Estimates for ideal, clean interfaces

1. F-43m YNiBi(110) on P42/m PdS(110): surrogate r²SCAN+rVV10 interfacial work of separation 1.95 J m⁻²
2. P6322 BaAl2O4(0001) on C2/c CaGa4O7(20-1): surrogate r²SCAN+rVV10 interfacial work of separation 1.85 J m⁻²
3. Fd-3m LaRh2(110) on P63/mmc Mg(0001): surrogate r²SCAN+rVV10 interfacial work of separation 2.47 J m⁻²
4. I41/amd Sn(110) on P4/nmm LaOCl(001): surrogate r²SCAN+rVV10 (remark: this method failed a lab check: work of separation) interfacial work of separation 0.35 J m⁻²
5. Pm-3m LaMg(110) on Pnnm FeSe2(101): surrogate r²SCAN+rVV10 (remark: this method failed a lab check: work of separation) interfacial work of separation 2.27 J m⁻²
6. Fd-3m NdPt2(111) on I41/amd SrCu2O2(100): surrogate r²SCAN+rVV10 (remark: this method failed a lab check: work of separation) interfacial work of separation 2.15 J m⁻²
7. F-43m CdS(110) on F-43m BeS(110): surrogate r²SCAN+rVV10 interfacial work of separation 0.4 J m⁻²
8. Fm-3m InTe(100) on P63/mmc Tl(10-10): surrogate r²SCAN+rVV10 interfacial work of separation 0.7 J m⁻²
9. P63/mmc InGaO3(10-12) on P42/mnm MnF2(110): surrogate r²SCAN+rVV10 interfacial work of separation 1.32 J m⁻²
10. W(110) on Ta-ended Ta2B(001) (CuAl2 structure): surrogate r²SCAN+rVV10 (remark: this method has passed no lab check, and failed one on pairs that react) interfacial work of separation 5.88 J m⁻²
11. I4/mcm BaTe2(101) on Cmce LaOS(110): surrogate r²SCAN+rVV10 interfacial work of separation 0.94 J m⁻²
12. Pnnm CuSe2(101) on P-3m1 Ag2F(01-11): surrogate r²SCAN+rVV10 interfacial work of separation 0.88 J m⁻²
13. Bi(0001) on CoSi(001) (FeSi structure): surrogate r²SCAN+rVV10 (remark: this method has passed no lab check, and failed one on pairs that react) interfacial work of separation 1.02 J m⁻²
14. Pnma Ni2Ge(101) on P63/mmc PdTe(0001): surrogate r²SCAN+rVV10 interfacial work of separation 2.44 J m⁻²
15. Ce(111)/C-terminated ζ-Fe2N-structured W2C(110) interface: surrogate r²SCAN+rVV10 (remark: this method has passed no lab check, and failed one on pairs that react) interfacial work of separation 4.11 J m⁻²
16. Ca(001)/calcite-structured MgCO3(10−14) interface: surrogate r²SCAN+rVV10 (remark: this method failed a lab check: a work of adhesion's change between two substrates) interfacial work of separation 0.66 J m⁻²
17. Ta(110)/SiO2(101) (α-cristobalite type) interface: surrogate r²SCAN+rVV10 (remark: this method failed a lab check: a work of adhesion's change between two substrates) interfacial work of separation 0.88 J m⁻²
18. I41/amd YPO4(110) on I41/amd BaCu2O2(100): surrogate r²SCAN+rVV10 interfacial work of separation 0.72 J m⁻²
19. P63/mmc Ti2InN(0001) on I4/mmm Pt2Si(100): surrogate r²SCAN+rVV10 interfacial work of separation 4.82 J m⁻²
20. Fd-3m ZrW2(110) on Fd-3m La2Hf2O7(110): surrogate r²SCAN+rVV10 (remark: this method failed a lab check: work of separation) interfacial work of separation 1.57 J m⁻²
21. P4/mmm FePt(101) on P-3m1 SiTe2(01-11): surrogate r²SCAN+rVV10 interfacial work of separation 1.96 J m⁻²
22. Pm-3m HfIr3(110) on I-42d CuGaS2(101): surrogate r²SCAN+rVV10 (remark: this method failed a lab check: work of separation) interfacial work of separation 2.45 J m⁻²
23. Pnma Cr3C2(100) on Fm-3m Au(100): surrogate r²SCAN+rVV10 interfacial work of separation 3.31 J m⁻²
24. Pm-3m ZrRu(110) on P63/mmc Ru2B3(10-11): surrogate r²SCAN+rVV10 interfacial work of separation 4.73 J m⁻²
25. P63/mmc Mo2GaC(0001) on I4/mcm Cr5B3(112): surrogate r²SCAN+rVV10 interfacial work of separation 5.6 J m⁻²
26. Pm-3m HoHg(110) on Fm-3m Ni(111): surrogate r²SCAN+rVV10 interfacial work of separation 3.13 J m⁻²
27. Fm-3m La(111) on Fm-3m InTe(100): surrogate r²SCAN+rVV10 interfacial work of separation 1.97 J m⁻²
28. P6/mmm LaGa2(0001) on Pm-3m TiRu(111): surrogate r²SCAN+rVV10 interfacial work of separation 4.41 J m⁻²
29. F-43m ZnS(111)A on P-3m1 Sm2O2S(0001): surrogate r²SCAN+rVV10 interfacial work of separation 0.81 J m⁻²
30. Mo(110)/β-NaFeO2-structured LiGaO2(100) interface: surrogate r²SCAN+rVV10 (remark: this method failed a lab check: a work of adhesion's change between two substrates) interfacial work of separation 2.64 J m⁻²
31. P4/mmm FePt(001) on P4/nmm LaOCl(001): surrogate r²SCAN+rVV10 (remark: this method failed a lab check: work of separation) interfacial work of separation 0.75 J m⁻²
32. Fm-3m Pt(100) on Cmcm TaB(111): surrogate r²SCAN+rVV10 interfacial work of separation 5.68 J m⁻²